Estimates from a network trained on simulations for known or invented materials (not simulated directly)

discandium carbide (Sc2C) in I41md / ML-r2SCAN, quasi-harmonic to first order / r²SCAN orientation-averaged coefficient of linear thermal expansion at 300 K: 7.0 10⁻⁶/K
LaAuOSe in P21 / ML-r2SCAN+rVV10 / shear modulus: 22.2 GPa
amorphous Ge48Al6Se46 / ML-r2SCAN+rVV10 (remark: a learned potential made the glass) / formation energy: -0.18 eV/atom
interface of In0.5Al0.125Ga0.375As with gallium antimonide, pseudomorphic on InAs(110) / ML-HSE06+SOC (remark: this method failed a lab check) / ΔEv (In0.5Al0.125Ga0.375As relative to GaSb): -0.57 eV
ordered Cd0.5Zn0.5F2 in C2/m / ML-r2SCAN+rVV10 / me*: 0.45 m_0
H6UMo4O18 in C2/c / ML-r²SCAN / formation energy: -1.92 eV/atom
RuPdPt2 in P4/mmm / ML-r²SCAN / αV/3 at 300 K: 9.7 10⁻⁶/K
Sc4Se3SCl4 in P2/c / ML-r²SCAN / hole eff. mass: 0.92 m_0
amorphous Ge0.17Si0.12Se0.71 / ML-r2SCAN+rVV10 (remark: a learned potential made the glass) / mass density: 3.79 g cm⁻³
scandium diboride/InAlAs2(001) stack / ML-r2SCAN with HSE06 band edges (remark: this method failed a lab check) / Schottky barrier Φn: 0.44 eV
ZnMg2AsP in C2/c, at 300 K / ML-r²SCAN / isotope-pure lattice thermal conductivity (LTC): 1.64 W/m·K
interface of Ba0.5Pb0.5Hf0.75Sn0.25O3 with YLuO3, pseudomorphic on NdScO3(001) / an ML model of a dielectric-dependent hybrid+SOC (remark: this method failed a lab check) / ΔEc (YLuO3 relative to Ba0.5Pb0.5Hf0.75Sn0.25O3): 2.47 eV
O in Ni at 400 K / ML-r²SCAN / segregation free energy at grain boundaries (ΔF_seg): -1.33 eV
strontium metasilicate (SrSiO3) in Pm-3m, Rh replacing Sr, in the growth that favours it most / ML-r2SCAN with HSE06 band edges (remark: further charges may be stable) / formation energy for EF in the middle of the band gap: 2.19 eV
Cs2ZrTe3O12 in R-3m / ML-r2SCAN and r2SCAN+rVV10 / electronic dielectric constant: 3.75
amorphous Si62La26Al12 oxide / ML-r2SCAN+rVV10 (remark: a learned potential made the glass) / elastic modulus: 73 GPa
ordered Ga0.75Al0.25P in P-43m, Ga vacancy, in the growth that favours it most / ML-r2SCAN with HSE06 band edges (remark: further charges may be stable) / formation energy for EF in the middle of the band gap: 3.26 eV
crystalline Mo3NbC4/alumina stack, with 4.5 interfacial O atoms per nm² / ML-r²SCAN (remark: a learned potential made the glass; this method failed a lab check) / eWF: 4.43 eV
amorphous silicon scandium titanium oxynitride (Sc/(Si+Sc+Ti) = 0.19, Ti/(Si+Sc+Ti) = 0.16, N/(N+O) = 0.23) / ML-HSE06 (remark: a learned potential made the glass) / estimated bandgap with tail states: 3.47 eV
ZrPd2Fe in R-3m / ML-r²SCAN / estimated band gap Eg: 0.00 eV
Ba5Hg3 in P63/mcm, (10-10) surface / ML-r²SCAN / work function Φ: 2.41 eV
interface between Nb0.5Ge0.5O1.37N0.59 and tungsten diselenide monolayer / ML-r2SCAN with hybrid band edges (remark: a learned potential made the glass; this method failed a lab check) / ΔEc (Nb0.5Ge0.5O1.37N0.59 relative to WSe2): -0.31 eV
Sr5V3Se12F in C2/c, F vacancy / ML-HSE06 (remark: further charges may be stable) / (1+/0) defect level above the top of the valence band: 1.33 eV
tantalum nitride/gallium nitride (10-10) stack / ML-r²SCAN / interfacial energy γ: -0.83 J/m2